Surrogate-model predictions

At the ML-predicted HSE06 level, a nearest-neighbor pair of Bi in place of one Si atom and an Al_Si substitution in 4H-SiC shows a binding energy (positive if they attract) (Al_Si(-1) + Bi_Si(+1) → Al_Si–Bi_Si(0)) of 0.49 eV.
At the ML-estimated HSE06 level, P on the O site paired with a Ta_In substitution in InGaZnO4 (P2/m) (an ordered alloy) shows an association energy for P_O(+3) + Ta_In(+2) → P_O–Ta_In(+5) of -1.29 eV.
According to estimated HSE06, Al on Mo's site next to Sr on Mo's site in bulk 2H-MoS2 has a fixed-charge binding energy for Al_Mo(-1) + Sr_Mo(0) + h⁺ → Al_Mo–Sr_Mo(0) of 1.35 eV.
According to estimated HSE06, Mg on the Ga site paired with a Se_P substitution in zinc-blende GaP has a neutral complex dissociation energy of 2.91 eV.
According to ML-predicted HSE06, the first-neighbour pair formed by N substituting for O and Hf at an interstitial site in baddeleyite-type HfO2 has a binding energy of the complex formed via N_O(-1) + Hf_i(-1) → N_O–Hf_i(-2) of 0.18 eV.
At the ML-HSE06 level, the Al-on-O substitution in the first coordination shell of substitutional P on the O site in θ-Al2O3 shows a binding energy (positive if they attract) (Al_O(0) + P_O(-1) → Al_O–P_O(-1)) of 1.35 eV.
At the ML-estimated HSE06 level, the Pd_Si-Si_i complex in silicon shows a pair binding energy at total charge 0 of 2.47 eV.
At the ML-predicted HSE06 level, the Ca_Ga-H_i complex in zinc-blende GaAs shows a binding energy of the pair in charge state 0 of 0.79 eV.
According to ML-HSE06, zirconium at an aluminum site beside an As_N substitution in wurtzite AlN has a binding energy (positive if they attract) (As_N(+2) + Zr_Al(+1) → As_N–Zr_Al(+3)) of -0.68 eV.
According to estimated HSE06, the Sr_Ge-V_Ge complex in quartz-type GeO2 has a binding energy (positive if they attract) (Sr_Ge(+1) + v_Ge(0) → Sr_Ge–v_Ge(+1)) of 4.12 eV.
At the estimated HSE06 level, gallium in place of one silicon atom paired with a Se_Si substitution in SiGe, ordered as zinc blende (the real alloy is random) shows a binding energy of the neutral pair of 1.12 eV.
At the surrogate HSE06 level, a complex of an yttrium atom occupying an indium site and an oxygen atom at an interstitial site in cubic InP (F-43m) shows a binding energy (positive if they attract) (between neutral defects) of 0.32 eV.
According to estimated HSE06, Cl at a site normally held by N immediately neighbouring the Ni_Ga substitutional defect in wurtzite GaN has a binding energy (positive if they attract) (Fermi level at mid-gap) of 1.57 eV.
According to surrogate HSE06, the Hf_Si-P_N complex in beta-Si3N4 has an energy lowering upon pairing, Hf_Si(0) + P_N(+2) + 2 h⁺ → Hf_Si–P_N(+4) of 1.54 eV.
According to ML-HSE06, the Re_La-Y_La complex in hexagonal La2O3 has a binding energy (attraction positive) for Re_La(+1) + Y_La(0) → Re_La–Y_La(+1) of 0.16 eV.
At the ML-HSE06 level, the Mo_Zr-Sr_Zr complex in monoclinic ZrO2 shows a Fermi-level-dependent binding energy at the host's own trapped hole's level of -0.1 eV.
At the ML-predicted HSE06 level, Be on Ga's site next to interstitial F in monoclinic Ga2O3 shows a defect-pair binding energy for Be_Ga(-1) + F_i(0) → Be_Ga–F_i(-1) of 0.62 eV.
At the ML-estimated HSE06 level, the first-neighbour pair formed by an extra Cr atom between lattice sites and a single Se atom replacing N in bulk hexagonal BN shows a binding energy at E_F = mid-gap of -0.41 eV.
At the ML-estimated HSE06 level, the Fe interstitial directly beside the Fe_i defect in alpha-quartz SiO2 (P3221) shows a binding energy (positive if they attract) (Fe_i(+1) + Fe_i(+2) → Fe_i–Fe_i(+3)) of -1.67 eV.
According to surrogate HSE06, a strontium atom occupying a tungsten site beside tin replacing a tungsten atom in 2H-WS2 (P63/mmc) has a complex binding energy with E_F at mid-gap of 0.17 eV.
According to estimated HSE06, sulfur substituting for carbon next to a Co_i interstitial in diamond has a binding energy (positive if they attract) (S_C(0) + Co_i(-1) → S_C–Co_i(-1)) of 2.73 eV.
At the surrogate HSE06 level, the 1NN complex of a single In atom replacing Ga with the Cu_Ga substitutional defect in zinc-blende GaSb shows a binding energy of the pair in charge state -1 of 0.03 eV.